SnCuSc₂Te₄ (R3m, No. 160) / ML-HSE06 / E_f: -0.92 eV/atom